Throughout this document, values are a machine-learned model's estimates of what the named functional would produce, not calculations or measurements. Some random noise has been added.

In ML-estimated HSE06, the binding energy of the added interstitial associated with a single Ta interstitial trapped by the ZnV complex in silicon (remark: all defects neutral) is about 2.9 eV.
Within ML-estimated HSE06, the total vacancy-dopant binding energy for the vacancy-dopant cluster GeBi3V in Si (remark: all defects neutral) comes to 6.0 eV.
Method: ML-estimated HSE06; property: trap binding energy (last interstitial only, all species neutral, positive if trapped); structure: the Mn_i defect bound to a monovacancy with two Bi substituted in its first shell in Si; value: 2.3 eV.
[ML-estimated HSE06] The binding energy of the added interstitial for the complex formed when the Cr_i defect joins the vacancy-dopant cluster Sn2V in Si (remark: all defects neutral) is about 2.5 eV.
Modelling one Fe atom in an interstitial position attached to the vacancy-dopant cluster C2V in silicon with ML-estimated HSE06, one finds that the interstitial binding energy (relative to the existing neutral cluster and a distant neutral interstitial, positive if bound) is about 3.45 eV.
Question: For an extra Cr atom between lattice sites held at the vacancy-dopant cluster Te4V in Ge (Fd-3m), what is the incremental binding energy (separate cluster and interstitial minus the combined complex, all neutral) in ML-estimated HSE06? Answer: about 1.2 eV.
We consider the La-on-Ge substitution and the F_Si substitutional defect side by side in SiGe, ordered as zinc blende (the real alloy is random), for which the ML-estimated HSE06 association energy (energy released on pairing, with all species neutral) is about 3.8 eV.
In ML-estimated HSE06, the pair binding energy associated with a single Fe atom replacing Si and the Li_i defect on neighbouring sites in SiGe (F-43m) (remark: all defects neutral) is about 1.4 eV.
Note that the ML-estimated HSE06 overall binding energy for the vacancy-centred Ge3InV cluster in silicon (remark: all defects neutral) is about 3.8 eV.
Next is Ca substituting for Si in the first coordination shell of interstitial F in silicon, where ML-estimated HSE06 puts the binding energy (energy released when two neutral defects form a neutral pair) at about 2.0 eV.
Density functional theory with ML-estimated HSE06 puts the incremental interstitial binding energy for a cluster of one Zn substituted next to a vacancy in Si (Fd-3m) with interstitial Ti attached (remark: all defects neutral) at 2.8 eV.
For one vanadium atom in an interstitial position trapped by a monovacancy with four Mg substituted in its first shell in Si, the ML-estimated HSE06 attachment energy (one extra neutral interstitial joining a neutral cluster, positive if bound) is 2.43 eV.
The value we adopt for the ML-estimated HSE06 total cluster binding energy of the S3ZnV complex in Ge (remark: all defects neutral) is 7.6 eV.
The ML-estimated HSE06 result for the complex binding energy (sum of the two neutral formation energies minus that of the neutral pair) of the 1NN complex of one Fe atom in an interstitial position with the Zn_Ge substitutional defect in Ge (Fd-3m) is 1.27 eV.
Based on ML-estimated HSE06, the overall binding energy for a single AsBe3V defect in Si (Fd-3m) (remark: all defects neutral) is estimated at 6.4 eV.
